{"formula": "Y4Ho2TeSe2O6", "sg": "P-3m1", "case": "calculated at 300 K", "xc": "ML-DFT (r2SCAN)", "κ_L along c [W/(m·K)]": 2.73}
{"formula": "Lu8Ti6In6O33", "sg": "Pna2_1", "case": "calculated at 300 K", "xc": "ML-DFT (r2SCAN)", "κ_L along c [W/(m·K)]": 2.56}
{"formula": "K2Ag2US4", "sg": "Imm2", "case": "calculated at 300 K", "xc": "ML-DFT (r2SCAN)", "κ_L along c [W/(m·K)]": 0.64}
{"formula": "CaMg2F6", "sg": "C2/m", "case": "calculated at 300 K", "xc": "ML-DFT (r2SCAN)", "κ_L along c [W/(m·K)]": 4.6}
{"formula": "Li2Sn(OH)6", "sg": "P-31m", "case": "calculated at 300 K", "xc": "ML-DFT (r2SCAN)", "κ_L along c [W/(m·K)]": 4.5}
{"formula": "Co2Pd3F11", "sg": "Pc", "case": "at 300 K", "xc": "ML-r2SCAN+U", "κ_L along c [W/(m·K)]": 3.27}
{"formula": "HgSrS2", "sg": "I-42d", "case": "calculated at 300 K", "xc": "ML-r2SCAN+rVV10", "κ_L along c [W/(m·K)]": 0.63}
{"formula": "Cu2MgSnS4", "sg": "P21", "case": "at 300 K", "xc": "ML-DFT (r2SCAN)", "κ_L along c [W/(m·K)]": 4.9}